Task: estimate the ML-r²SCAN shifted to the HSE06 gap result for Li2Be8InN7 (space group P2_1/c, monoclinic).
Answer: RI at 589 nm 2.18

Q: What does ML-r2SCAN give for CaPdCuAs2 (space group I-4m2)?
A: The dielectric loss factor ε″ at 633 nm wavelength is 13.6.

Q: What does ML-r²SCAN+U and HSE06 give for SrNiFeF7 (space group Cc, monoclinic)?
A: The ΣI_IR is 2726 km/mol.

Task: estimate the ML-r2SCAN result for LiLa2Ge6 (space group Amm2, orthorhombic).
Answer: plasmonic quality factor −ε1/ε2 at 633 nm 0.24

Task: estimate the ML-r2SCAN result for LuHf2Mg6CuN8 (space group Cmcm, orthorhombic) (at 300 K).
Answer: isochoric heat capacity per unit volume 2.81 MJ/(m³ K)

Q: What does ML-r²SCAN+rVV10 give for BeYAsTe (space group R3m)?
A: The mass per unit volume is 5.19 g cm⁻³.

Q: What does ML-r²SCAN+rVV10 give for Sb2Te(0001) [P-3m1] on a TiAlN2(001) [P4/mmm] [rock salt (100)] substrate?
A: The ΔΦ (Sb2Te relative to TiAlN2) is 2.64 eV.

Q: What does ML-r2SCAN give for SrRuF6 (space group R-3m, rhombohedral)?
A: The E(next same-spin CB) − E(lowest CB) is 0.00 eV.